# Predictions of a model fitted to DFT for materials that may not exist

ML-r2SCAN meta-GGA run on TiPt5Zn4 (P4/mmm, tetragonal) finished: compression modulus = 200 GPa
ML-r2SCAN+U run on PbYO(LuO3) (Pnma, orthorhombic) finished: compression modulus = 102 GPa
ML-r2SCAN meta-GGA run on V4SiC2Sb (P-6m2, hexagonal) finished: compression modulus = 182 GPa
ML-r2SCAN meta-GGA run on ScRuSn4 (R3m, rhombohedral) finished: compression modulus = 85 GPa
ML-r2SCAN meta-GGA run on Cr7Sn4 (Pmmn, orthorhombic) finished: compression modulus = 72 GPa
ML-r2SCAN meta-GGA run on Fe6Ru5 (C2/m) finished: compression modulus = 216 GPa
ML-r2SCAN+rVV10 run on NaTlHPO3 (C2, monoclinic) finished: compression modulus = 30 GPa
ML-r2SCAN meta-GGA run on La2MgAl4Ga4Pd (Pmm2, orthorhombic) finished: compression modulus = 78 GPa
ML-r2SCAN meta-GGA run on Sr2Ca8Mg (P4/mmm) finished: compression modulus = 17 GPa
ML-r2SCAN meta-GGA run on Sr2Li6CaSiGe2 (P-43m, cubic) finished: compression modulus = 34 GPa
ML-r2SCAN meta-GGA run on AcRhO3 (Pnma, orthorhombic) finished: compression modulus = 183 GPa
ML-r2SCAN meta-GGA run on Cs3OsH7 (Fmm2, orthorhombic) finished: compression modulus = 17 GPa
ML-r2SCAN meta-GGA run on Pt3Si2Ti2 (C2/m) finished: compression modulus = 197 GPa
ML-r2SCAN+rVV10 run on K6Cu4Te5Pt10 (C2, monoclinic) finished: compression modulus = 53 GPa
ML-r2SCAN+U run on Li2NiMo2O8 (Cmce, orthorhombic) finished: compression modulus = 72 GPa
ML-r2SCAN meta-GGA run on HfMo2N (P4/nmm) finished: compression modulus = 260 GPa